| Crystal | Symmetry | System | Method | Remark | Result |
|---|---|---|---|---|---|
| MoO(PO4) | P4/n | (001) surface | ML-r2SCAN+U+rVV10 | - | surface energy per unit area 0.37 J/m² |
| As2BiCaInSe7 | P2_1 | - | ML-r2SCAN+rVV10 | without LO-TO splitting | top zone-centre optical mode 270 cm^-1 |
| B30Ba2La3(100) surface | Pm-3m | - | ML-r2SCAN meta-GGA | - | vacuum work function 3.22 eV |
| YAsO4 | P21/c | at 300 K | ML-r2SCAN meta-GGA | - | isotopically pure κ_ph 2.96 W m-1 K-1 |
| ScPtSb (110) (F-43m)/AlP (110) (F-43m) interface, lattice match 2 | - | - | ML-r2SCAN+rVV10 with HSE06 band edges | - | ΔE_v (film relative to the substrate) 1.71 eV |
| Al3C3Y | R3m | - | ML-r2SCAN meta-GGA | - | hole mass 0.53 m_0 |
| scandium pyrogermanate | P4_12_12 | N at the O position | an ML model of the study of a defect (r2SCAN, against HSE06's band edges, with one trapped carrier's self-interaction removed) | further charges may be stable | defect formation enthalpy at mid-gap E_F under the growth conditions most favourable to the defect 2.57 eV |
| Ba2MgAlIn2SbSe9 | P21/c | at 300 K | ML-r2SCAN+rVV10 | - | isotopically pure κ_ph 0.57 W m-1 K-1 |
| Sb3GeS6 | Amm2 | - | ML-r2SCAN+rVV10 | - | predicted VBM–CBM gap 0.00 eV |
| ScAg/3C-SiC (001) Schottky contact | - | - | ML-r2SCAN with HSE06 band edges | this method failed a lab check | electron injection barrier 0.24 eV |
| a-Ta0.9Dy0.1O1.75N0.44/4H-SiC | - | - | ML-r2SCAN with hybrid band edges | a learned potential made the glass; this method failed a lab check; 4f levels left out | ΔE_c (insulator relative to the semiconductor) -0.11 eV |
| SrHfS3 | P21/m | (101) surface | ML-r2SCAN meta-GGA | - | surface energy per unit area 0.48 J/m² |
| a-HfSiO4 covered by largely disordered IrSc, interfacial oxygen 7 nm⁻² | - | - | ML-r2SCAN meta-GGA | a learned potential made the glass; this method failed a lab check | effective work function (EWF) 4.17 eV |
| CdHgO2 | C2/m | - | ML-r2SCAN meta-GGA | - | static dielectric constant κ 8.8 |
| Lu3N3O14Sn | Cm | - | ML-GW (G₀W₀@r2SCAN) | - | predicted VBM–CBM gap 6.31 eV |
| Hf5In3 | P63/mcm | - | ML-r2SCAN meta-GGA | without LO-TO splitting | top zone-centre optical mode 204 cm^-1 |
| AsB2P | P3m1 | - | ML-r2SCAN meta-GGA | - | orientation-averaged linear expansion coefficient α(300 K) 3.9 ×10⁻⁶ K⁻¹ |
| sodium stannite(22-1) surface | P-1 | - | ML-r2SCAN+rVV10 | - | valence band maximum below the vacuum level 3.93 eV |
| non-crystalline 52.3HfO2·34.1SiO2·13.6Al2O3 | - | - | ML-r2SCAN with HSE06's shift | a learned potential made the glass; this method failed a lab check | predicted E_Tauc 5.89 eV |
| In2RhRu3 | Fmmm | - | ML-r2SCAN meta-GGA | - | free-carrier plasma frequency 4.33 eV |
| non-crystalline 52.1HfO2·41.5SiO2·6.4Sc2O3 | - | - | ML-r2SCAN with HSE06's shift | a learned potential made the glass; this method failed a lab check | predicted E_Tauc 5.87 eV |
| CrMgN4Sr2 | Pmmn | neutral vacancy on the N sublattice, N-rich | ML-GGA-PBEsol | - | energy of formation 2.24 eV |
| AsSbS3 | P21/m | - | ML-r2SCAN+rVV10 | - | G-modulus 13.5 GPa |
| Hf3Hg2O9Pb | I4/m | - | ML-r2SCAN meta-GGA | - | bulk elastic modulus 152 GPa |
| Ta7C6Bi2 | P-3m1 | (01-13) surface | ML-r2SCAN meta-GGA | - | vacuum work function 3.79 eV |
| O8PbRb2Sn | C2/m | - | ML-r2SCAN meta-GGA | without LO-TO splitting | top zone-centre optical mode 866 cm^-1 |
| amorphous Si50Ta50 oxynitride with 20% N | - | - | ML-HSE06 hybrid DFT | a learned potential made the glass | predicted band gap E_g including band-tail states 3.59 eV |
| AgCs2O4Pd(100) surface | Amm2 | - | ML-r2SCAN meta-GGA | - | valence band maximum below the vacuum level 3.16 eV |
| Li2O3Se | P2_1/c | F at the O position | ML-HSE06 hybrid DFT | further charges may be stable | (+1/0) charge transition level above the VBM 2.73 eV |
| non-crystalline Ga14Ge19Sb10S57 | - | - | an ML model of a learned potential | - | density 3.54 g/cm3 |
| Ge (111) (Fd-3m)/Te2O5 (001) (P2_1) interface | - | - | ML-r2SCAN+rVV10 with HSE06 band edges | - | ΔE_v (film relative to the substrate) 2.71 eV |
| K3NbS3Te | P1 | - | ML-HSE06 hybrid DFT | - | predicted VBM–CBM gap 2.56 eV |